* yttrium metaborate [Ibam, No. 72], Dy on the O site (Dy_{O}): ML-r²SCAN with HSE06 band edges (remark: further charges may be stable; 4f levels left out) charge-state transition level (0/1−) under the CBM 1.78 eV